These calculated values have been blurred a little, so none is exact

## hafnon (hafnium silicate), N-Y pair (NO–YHf)
approximate HSE06 hybrid DFT results
binding energy (positive if they attract) (Fermi level at mid-gap): -0.5 eV